All values below are estimates from a machine-learned model of what the named method would give, not calculations or measurements. Some random noise has been added.

Applied to a single molybdenum interstitial where Er meets SiGe (001) (remark: an idealized interface), ML-estimated r²SCAN gives the solute segregation energy (energy with the dopant at its preferred interface site less that with it in the semiconductor) as -1.70 eV.
With exchange and correlation described by ML-estimated r²SCAN, the segregation energy (minimum dopant energy over interface sites minus its energy within the semiconductor) for the carbon interstitial at the interface of Si (111) with an overlayer of Sn (white tin) (remark: an idealized interface) is -1.3 eV.
Based on ML-estimated r²SCAN, the segregation energy for a single magnesium atom replacing Si located at the Si (001)/a-HfO$_2$ boundary (remark: an idealized interface; a learned potential made the glass) is estimated at about -1.4 eV.
We report the ML-estimated r²SCAN dopant segregation energy (best interface site relative to the semiconductor interior, negative if the interface is preferred) for an interstitial tungsten atom where a-HfO$_2$ meets Si (001) (remark: an idealized interface; a learned potential made the glass) as about 0.3 eV.
The entry for the In (body-centred tetragonal)/Ge (110) heterointerface hosting an extra fluorine atom between lattice sites (remark: an idealized interface) records the ML-estimated r²SCAN interfacial segregation energy (energy at the preferred interface site, taking the semiconductor interior as zero) as -1.1 eV.
With ML-estimated r²SCAN, the best-site segregation energy (interface minus semiconductor interior) for the V$_3$Ge/SiGe (110) interface with one titanium atom in an interstitial position (remark: an idealized interface) is -2.39 eV.
With ML-estimated r²SCAN, the dopant segregation energy (best interface site relative to the semiconductor interior, negative if the interface is preferred) for the TiOs/Si (111) heterointerface hosting the tellurium-on-Si substitution (remark: an idealized interface) is -1.9 eV.
In the ML-estimated r²SCAN description of one zirconium atom in an interstitial position at the junction of Ti$_3$Rh$_5$ and Si (111) (remark: an idealized interface), the segregation energy (dopant energy at the best interface site minus that inside the semiconductor) is -2.84 eV.
The ML-estimated r²SCAN interfacial segregation energy for magnesium at a site normally held by Ge at the interface between La and Ge (111) (remark: an idealized interface) is -2.8 eV.
What does ML-estimated r²SCAN give for the segregation energy (best interface site versus semiconductor bulk, negative values favour pile-up) of the oxygen interstitial located at the Ge (111)/Cr (bcc) boundary (remark: an idealized interface)? -0.94 eV.
Evaluating the segregation energy for the manganese interstitial at an interface site in the Mg/SiGe (110) stack (remark: an idealized interface) with ML-estimated r²SCAN gives about -0.89 eV.
Question: For a single gold interstitial at the interface between Bi and Ge (001) (remark: an idealized interface), what is the interface segregation energy (referenced to the dopant inside the semiconductor, negative if the best interface site attracts it) in ML-estimated r²SCAN? Answer: about -2.3 eV.
ML-estimated r²SCAN | NiSi on Ge (111) with sulfur on a host lattice site at the interface (remark: an idealized interface) | interfacial segregation energy | about -2.31 eV
The minimum segregation energy (interface minus semiconductor interior, at the most favourable site) that ML-estimated r²SCAN assigns to an interface between RhSn$_2$ (relaxed from COD 1523795) and Si (001) containing substitutional gallium on the Si site (remark: an idealized interface) is -1.1 eV.
[ML-estimated r²SCAN] The segregation energy (negative when the best interface site is more stable than a site inside the semiconductor) for interstitial platinum at the SiGe (001) face beneath a layer of TaRu (remark: an idealized interface) is about -2.45 eV.
The ML-estimated r²SCAN number for the minimum segregation energy (interface minus semiconductor interior, at the most favourable site) of nitrogen at an interstitial site located at the Si (111)/ZrMo$_2$ boundary (remark: an idealized interface) is about -2.00 eV.
